Machine-learning estimates for possibly hypothetical materials:

* HfSiS/monolayer bismuth telluride junction: ML-r2SCAN+rVV10 unrelaxed work of separation W<sub>sep</sub> 0.30 J m-2
* zinc(0001)/monolayer titanium trisulfide junction: ML-r2SCAN+rVV10 unrelaxed work of separation W<sub>sep</sub> 0.50 J m-2
* silver(111)/monolayer α-In<sub>2</sub>Se<sub>3</sub> (tetrahedral indium down) junction: ML-r2SCAN+rVV10 unrelaxed work of separation W<sub>sep</sub> 0.55 J m-2
* osmium(10-10)/monolayer germanium selenide junction: ML-r2SCAN+rVV10 unrelaxed work of separation W<sub>sep</sub> 3.71 J m-2